Output of a DFT surrogate (not simulated directly)

Crystal	Functional	Remark	Hole barrier from the first layer into the second [eV]
β-Ga2O3–β-(Al0.75Ga0.25)2O3 heterointerface on a (010) β-Al0.75In0.25GaO3 substrate	an ML model of a dielectric-dependent hybrid with spin–orbit coupling	this method failed a lab check	0.14
β-(In0.125Ga0.875)2O3–β-AlIn0.25Ga0.75O3 heterointerface on a (001) β-Al1.25Ga0.75O3 substrate	an ML model of a dielectric-dependent hybrid with spin–orbit coupling	this method failed a lab check	0.16
SrSnO3–Ba0.5Sr0.5Zr0.75Sn0.25O3 heterointerface on a (001) Ba0.5Sr0.5HfO3 substrate	an ML model of a dielectric-dependent hybrid with spin–orbit coupling	this method failed a lab check	-0.06
β-Al0.25In0.25Ga1.5O3–β-Al1.25In0.5Ga0.25O3 heterointerface on a (−201) β-Al1.25In0.25Ga0.5O3 substrate	an ML model of a dielectric-dependent hybrid with spin–orbit coupling	this method failed a lab check	0.01
LaAl0.75Sc0.25O3–KSbO3 heterointerface on a (001) KTa0.5Sb0.5O3 substrate	an ML model of a dielectric-dependent hybrid with spin–orbit coupling	this method failed a lab check	0.39
La0.5Y0.5ScO3–PbHfO3 heterointerface on a (001) KTaO3 substrate	an ML model of a dielectric-dependent hybrid with spin–orbit coupling	this method failed a lab check	-0.73
β-Al0.5Ga1.5O3/β-LuGaO3 on β-AlIn0.25Ga0.75O3(−201)	an ML model of a dielectric-dependent hybrid with spin–orbit coupling	this method failed a lab check	-0.30
Sr0.5Ca0.5SnO3–NaTa0.5Sb0.5O3 heterointerface on a (001) PrScO3 substrate	an ML model of a dielectric-dependent hybrid with spin–orbit coupling	this method failed a lab check	-0.23
NaSbO3–AgNb0.25Sb0.75O3 heterointerface on a (001) BiScO3 substrate	an ML model of a dielectric-dependent hybrid with spin–orbit coupling	this method failed a lab check	-1.00
SrHfO3–La0.5Bi0.5InO3 heterointerface on a (001) BaSn0.5Ge0.5O3 substrate	an ML model of a dielectric-dependent hybrid with spin–orbit coupling	this method failed a lab check	-1.22
SrHfO3–LaAl0.5Lu0.5O3 heterointerface on a (001) Ba0.5Pb0.5SnO3 substrate	an ML model of a dielectric-dependent hybrid with spin–orbit coupling	this method failed a lab check	-0.71
KTaO3–CaZr0.5Ge0.5O3 heterointerface on a (001) PbTiO3 substrate	an ML model of a dielectric-dependent hybrid with spin–orbit coupling	this method failed a lab check	0.23
SrHfO3/BiInO3 on YInO3(001)	an ML model of a dielectric-dependent hybrid with spin–orbit coupling	this method failed a lab check	-1.26
NaTaO3–LaAlO3 heterointerface on a (001) SrTiO3 substrate	an ML model of a dielectric-dependent hybrid with spin–orbit coupling	this method failed a lab check	-0.31
SrTiO3–BiGaO3 heterointerface on a (001) BaTi0.75Ge0.25O3 substrate	an ML model of a dielectric-dependent hybrid with spin–orbit coupling	this method failed a lab check	-0.67
KTaO3–SrSn0.5Ti0.5O3 heterointerface on a (001) NiHfO3 substrate	an ML model of a dielectric-dependent hybrid with spin–orbit coupling	this method failed a lab check	0.15